Estimates, from a fitted model

Columns: ML-estimated total thermal conductivity [W m⁻¹ K⁻¹]; ML-estimated enthalpy of formation [eV atom⁻¹]; ML-estimated volume per atom [Å³]; ML-estimated fusion temperature [kelvins]; ML-estimated highest phonon frequency [wavenumbers]
Dy9Mg2Ni2O25Ta3, 2.0, -3.36, 11.87, 2300, 780
Rb2Pt3Se4, 1.4, -0.72, 27.2, 1100, 240
CoGe3 [Im-3], 16, -0.10, 15.72, 970, 290
RuP1.98V0.02O7, 5.2, -2.01, 12.49, 1100, 1200
AlK0.8LiNa1.2P2, 2.1, -0.77, 20.7, 1100, 460
In3SbTe3, 1.0, -0.37, 34.7, 940, 180
CoSnSe, 3.4, -0.32, 17.96, 1200, 280
Ba5V3BrO12, 1.6, -3.04, 17.94, 1800, 910
SrFePbS3F [P4/nmm], 1.2, -1.58, 21.5, 1200, 420
K3Rb2Zn9SnAs9, 1.3, -0.46, 24.3, 1200, 240
HfMnSi, 6.3, -0.71, 15.26, 2100, 410
Sr3GeS, 0.8, -1.26, 31.4, 1600, 250
aluminium monoselenide [No. 194], 14, -0.99, 24.3, 1400, 450
Cu2PtSnSe4, 2.4, -0.35, 22.7, 1000, 230
CoLaSO, 2.7, -2.19, 16.83, 1700, 480
Cr5Sb, 5.5, 0.00, 13.62, 1500, 310
Cu2GeO3, 2.6, -1.17, 12.28, 1100, 780
Mo0.9W0.1S2 [No. 194], 74, -0.99, 17.65, 1500, 470
Lu3Fe5S12, 3.1, -1.18, 19.66, 1500, 380
CaSe2S7, 1.4, -0.46, 25.2, 540, 480
Cu2Hg3PNO6, 1.1, -0.98, 14.76, 950, 1300
Fe3Ge2Te6 [No. 163], 1.6, -0.18, 24.9, 920, 290
Nb0.97N1.94As0.06, 13, -0.77, 10.77, 2000, 910
In3Ag2AsSe7, 0.53, -0.42, 25.6, 980, 250